According to ML-r2SCAN, K$_{3}$LiP$_{2}$O$_{7}$ [C222$_{1}$, orthorhombic] has a vibrational free energy (100 K) of 76.4 meV/atom.
According to ML-r2SCAN, GeSi$_{2}$N$_{4}$ [P$\bar{4}$3m, cubic] has a vibrational free energy (100 K) of 106.5 meV/atom.
According to ML-r2SCAN, Zr$_{10}$Hg$_{3}$Sb$_{3}$ [P$\bar{6}$2m, hexagonal] has a vibrational free energy (100 K) of 19.5 meV/atom.
At the ML-r2SCAN level, ScSi$_{5}$ [P1, triclinic] shows a vibrational free energy (100 K) of 51.0 meV/atom.
At the ML-r²SCAN+rVV10 level, copper iron sulfide (CuFeS$_{2}$) [I$\bar{4}$2d, tetragonal] shows a vibrational free energy (100 K) of 36.4 meV/atom.
At the ML-r2SCAN level, Nd2Ti2Si2O11 [P42/n] shows a vibrational free energy (100 K) of 79.0 meV/atom.
According to ML-r²SCAN+rVV10, La$_{3}$InS$_{6}$ [R$\bar{3}$, rhombohedral] has a vibrational free energy (100 K) of 27.2 meV/atom.
At the ML-r2SCAN level, BiGa$_{3}$O$_{6}$ [Pca2$_{1}$, orthorhombic] shows a vibrational free energy (100 K) of 63.8 meV/atom.
At the ML-r2SCAN level, YSc$_{2}$F$_{9}$ [P2$_{1}$2$_{1}$2$_{1}$, orthorhombic] shows a vibrational free energy (100 K) of 51.0 meV/atom.
According to ML-r2SCAN, CaInF$_{5}$ [C2/c, monoclinic] has a vibrational free energy (100 K) of 42.6 meV/atom.
At the ML-r2SCAN level, TeAs$_{5}$ [P2$_{1}$/m, monoclinic] shows a vibrational free energy (100 K) of 18.5 meV/atom.
At the ML-r2SCAN level, CaTl$_{3}$Ni$_{2}$F$_{15}$ [Pm, monoclinic] shows a vibrational free energy (100 K) of 43.1 meV/atom.